At the ML-r2SCAN+rVV10 level, Br4Cl4CsI12K3 [I41/amd] shows a m_h of 1.63 m0.
At the ML-r2SCAN+U level, DyO4V2 [C2] shows a m_h of 8.2 m0.
At the ML-r2SCAN+rVV10 level, Ce2Rb2S5 [Cmce] shows a m_h of 1.61 m0.
According to ML-r2SCAN+rVV10, CaCl6GeNa2 [R3] has a m_h of 5.5 m0.
According to ML-r2SCAN+rVV10, Br6GeHg2 [Cmme] has a m_h of 1.73 m0.
At the ML-r2SCAN+U level, MoSiO4 [P1] shows a m_h of 5.0 m0.
According to ML-r2SCAN+rVV10, CuH5Hf5N2O4 [C2/c] has a m_h of 1.36 m0.
At the ML-r2SCAN+U level, F10MgMn2RaTl2 [F-43m] shows a m_h of 14.7 m0.
At the ML-HSE06 with spin-orbit coupling where it matters, averaged at 300 K, over all directions level, AgIn3O2P2 [Pnnm] shows a direction-averaged hole mass from HSE06 of 0.56 m0.
At the ML-r2SCAN+rVV10 level, AtCl3K4 [Cmmm] shows a m_h of 2.21 m0.
According to ML-r2SCAN+U, BiCo3F11Fr [P-1] has a m_h of 25.1 m0.
At the ML-r²SCAN level, Y2O2S (yttrium oxysulfide) [P-3m1] shows a m_h of 1.12 m0.
At the ML-r2SCAN, averaged at 300 K, over all directions level, CsH4LuO5 [P-1] shows an average effective mass of holes of 9.5 m0.
According to ML-r²SCAN, Ac2BaO5Rh [Immm] has a m_h of 2.02 m0.
At the ML-r2SCAN+rVV10 level, ClGaHgS [P3m1] shows a m_h of 0.62 m0.
At the ML-r2SCAN+rVV10 level, Cl7Cs3Ge2 [I4/mmm] shows a m_h of 0.182 m0.
According to ML-r²SCAN, Hg12Mn3O23RuSi6 [P21] has a m_h of 6.3 m0.
At the ML-r²SCAN level, Fr3LaO8P2 [P-3m1] shows a m_h of 7.1 m0.
According to ML-r2SCAN+rVV10, AuI6Pa [P-1] has a m_h of 1.66 m0.
According to ML-r²SCAN, Ba2GeRbS5 [Immm] has a m_h of 2.03 m0.
According to ML-r²SCAN, InMg2N4Ta [Pmm2] has a m_h of 1.39 m0.
According to ML-r2SCAN+U, BaMoO6Sb [P-1] has a m_h of 8.1 m0.
At the ML-r2SCAN+rVV10, without spin-orbit coupling, averaged at 300 K, over all directions level, Na2PrSiSbO8 [P-3m1] shows an average effective mass of holes of 5.3 m0.
According to ML-r²SCAN, Ba2BiNbO6 [C2/m] has a m_h of 0.47 m0.
At the ML-r2SCAN+rVV10 level, ZrGeS3Se [Cmc21] shows a m_h of 0.67 m0.
At the ML-r²SCAN level, MnS7Y4 [Cm] shows a m_h of 2.15 m0.
According to ML-r2SCAN+rVV10, F5H2PSe [P21] has a m_h of 4.3 m0.
At the ML-r2SCAN+rVV10 level, C24H32I5 [P1] shows a m_h of 5.2 m0.
According to ML-r2SCAN+U+rVV10, Cs3MnBr5 [I4/mcm] has a m_h of 5.2 m0.
According to ML-r2SCAN+U+rVV10, HIMnO [C2/m] has a m_h of 1.78 m0.
At the ML-r²SCAN level, SrMgF4 (strontium magnesium fluoride) [P21/c] shows a m_h of 12.4 m0.
According to ML-r2SCAN+rVV10, AsLaSe4Sr4 [I4/mmm] has a m_h of 0.52 m0.